Estimated by a model fitted to DFT

1. SiC in F-43m, vacancy-mediated N diffusion, 3C, on Si's site, paired with a vacancy of Si, charge +2: estimated r2SCAN migration barrier 6.94 eV